# ML estimates

compound & theory & Schottky barrier to the conduction band [eV] \\
\hline
Pd(111) on MgTiO3(10−14) (ilmenite structure) & ML-r²SCAN+rVV10 with HSE06 band edges & 1.75 \\
Zn (0001) coating on thortveitite-type Sc$_{2}$Si$_{2}$O$_{7}$ (111) & ML-r²SCAN+rVV10 with HSE06 band edges & 2.00 \\
In (101) coating on GeO$_{2}$ (0001) (quartz type) & ML-r²SCAN+rVV10 with HSE06 band edges & 0.19 \\
Ir (001) coating on wurtzite-type GaN (10$\bar{1}$0) & ML-r²SCAN+rVV10 with HSE06 band edges & 1.65 \\
Pt (111) coating on antifluorite-type Na$_{2}$O (111) & ML-r²SCAN+rVV10 with HSE06 band edges & 2.66 \\
Re (0001) coating on SiO$_{2}$ (0001) (quartz type) & ML-r²SCAN+rVV10 with HSE06 band edges & 2.69 \\
Rh (111) coating on K-ended cubic perovskite-type KMgF$_{3}$ (001) & ML-r²SCAN+rVV10 with HSE06 band edges & 5.82 \\
Au (111) coating on rock salt-type KBr (110) & ML-r²SCAN+rVV10 with HSE06 band edges & 3.06 \\
Rh(001) on LaGaO3(100) (orthorhombic perovskite structure) & ML-r²SCAN+rVV10 with HSE06 band edges & 2.38 \\
K (110) coating on rock salt-type SrO (001) & ML-r²SCAN+rVV10 with HSE06 band edges & 1.51 \\
Zn(0001) on Y2SiO5(−111) (X2 oxyorthosilicate structure) & ML-r²SCAN+rVV10 with HSE06 band edges & 2.80 \\
TiN (001) coating on SnO2-ended cubic perovskite-type BaSnO$_{3}$ (001) & ML-r²SCAN+rVV10 with HSE06 band edges & -0.70 \\
AgMg (110) coating on rutile-type MgF$_{2}$ (100) & ML-r²SCAN+rVV10 with HSE06 band edges & 1.92 \\
CuPd(110) on ZnF2(110) (rutile structure) & ML-r²SCAN+rVV10 with HSE06 band edges & 1.66 \\
Sb (0001) coating on rock salt-type KBr (001) & ML-r²SCAN+rVV10 with HSE06 band edges & 3.12 \\
Ir(001) on PbF2(110) (fluorite structure) & ML-r²SCAN+rVV10 with HSE06 band edges & 2.92 \\
Na(110) on Ta3N5(011) (pseudobrookite structure) & ML-r²SCAN+rVV10 with HSE06 band edges & -0.17 \\
W (110) coating on orthorhombic perovskite-type SrHfO$_{3}$ (001) & ML-r²SCAN+rVV10 with HSE06 band edges & 1.54 \\
In (101) coating on GeO$_{2}$ (100) (rutile type) & ML-r²SCAN+rVV10 with HSE06 band edges & -0.34 \\
Pb(111) on CaMoO4(001) (scheelite structure) & ML-r²SCAN+rVV10 with HSE06 band edges & 0.51 \\
Y (0001) coating on X1 oxyorthosilicate-type La$_{2}$SiO$_{5}$ (100) & ML-r²SCAN+rVV10 with HSE06 band edges & 1.37 \\
Na (110) coating on rutile-type ZnF$_{2}$ (110) & ML-r²SCAN+rVV10 with HSE06 band edges & 0.37 \\
V (110) coating on wurtzite-type BeO (11$\bar{2}$0) & ML-r²SCAN+rVV10 with HSE06 band edges & 4.69 \\
Pt$_{3}$Sn (111) coating on rock salt-type NaCl (110) & ML-r²SCAN+rVV10 with HSE06 band edges & 3.39 \\